formula & symmetry & theory & hydrostatic bulk modulus [GPa] \\
\hline
Rb$_{2}$Al$_{2}$Ge$_{3}$O$_{10}$ & Fdd2 & ML-DFT-r2SCAN & 29 \\
Nb5Se8 & C2/m & ML-DFT-r2SCAN & 64 \\